Estimated by a model fitted to DFT

Within ML-estimated r2SCAN, interstitially diffusing Lu [+3] in ZrO2 (space group P42/nmc) (tetragonal) is found to have a hopping barrier for long-range diffusion of 2.51 eV. Within ML-HSE06, In(i) in the +3 charge state in CaF2 (space group Fm-3m) (fluorite-type) is found to have a kinetic barrier to long-range diffusion of 2.2 eV. Vanadium migration by the interstitial mechanism in InP (space group F-43m) (zinc-blende, charge +1) was studied in ML-r²SCAN, where its migration barrier equals 0.99 eV. Vacancy-assisted As on C sites (with V_C) [+2] in SiC (space group P63mc) (4H) was studied in ML-estimated HSE06, where its activation energy for migration equals 5.48 eV. Within ML-estimated r2SCAN, Ge_Ta with a neighbouring V_Ta in TaC (rock-salt) is found to have a long-range migration barrier of 4.33 eV. Within ML-estimated HSE06, F_O with a neighbouring V_O in the +1 charge state in BeO (space group P63mc) (wurtzite) is found to have a hopping barrier for long-range diffusion of 4.95 eV. Within ML-predicted r2SCAN, In on interstitial sites [+1] in rhombohedral LiTaO3 is found to have an activation energy for migration of 1.2 eV. Within ML-r2SCAN, vacancy-mediated Ru_Si (V_Si partner) in TiSi2 (space group Fddd) (C54) is found to have a hopping barrier for long-range diffusion of 1.68 eV. Within estimated r2SCAN, Cd migration by the interstitial mechanism in YOF (space group R-3m) (rhombohedral, charge +2) is found to have a hopping barrier for long-range diffusion of 1.54 eV. The +1 state of Ga in interstitial configuration in zinc-blende ZnSe was studied in surrogate HSE06, where its energy barrier for diffusion (excluding formation) equals 0.98 eV. Within ML-HSE06, Ta_Al with a neighbouring V_Al with charge -1 in θ-Al2O3 is found to have a migration enthalpy of 2.84 eV. Interstitially diffusing Ni carrying total charge +1 in GaP (zinc-blende) was studied in ML-HSE06, where its migration barrier equals 0.37 eV.